Estimates for ideal, clean interfaces

YZn(110)/ZrGeO<sub>4</sub>(001) interface; ML-estimated r2SCAN+rVV10 (remark: this method failed a lab check: work of separation); ideal work of separation (W<sub>sep</sub>): 2.5 J m-2
Tl(0001) deposited on LaAlO<sub>3</sub>(10−14); ML-estimated r2SCAN+rVV10 (remark: this method failed a lab check: a work of adhesion's change between two substrates); separation work: 0.53 J m-2
Fm-3m Yb(110) on I4/mmm Ba2SnO4(001); ML-estimated r2SCAN+rVV10 (remark: this method failed a lab check: work of separation); ideal work of separation (W<sub>sep</sub>): 0.72 J m-2
Ta(110) deposited on Ta<sub>2</sub>B(101); ML-estimated r2SCAN+rVV10 (remark: this method has passed no lab check, and failed one on pairs that react); separation work: 4.79 J m-2
Fm-3m LaP(100) on Fm-3m Na2Te(110); ML-estimated r2SCAN+rVV10; ideal work of separation (W<sub>sep</sub>): 0.47 J m-2
IrO<sub>2</sub>(110)/Sc<sub>2</sub>O<sub>2</sub>S(0001) interface; ML-estimated r2SCAN+rVV10 (remark: this method failed a lab check: work of separation); ideal work of separation (W<sub>sep</sub>): 1.13 J m-2
PtTe<sub>2</sub>(0001)/4H SiC(0001)B interface; ML-estimated r2SCAN+rVV10 (remark: this method failed a lab check: work of separation); ideal work of separation (W<sub>sep</sub>): 0.86 J m-2
I-42d SiO2(001) on F-43m BAs(100); ML-estimated r2SCAN+rVV10; ideal work of separation (W<sub>sep</sub>): 2.23 J m-2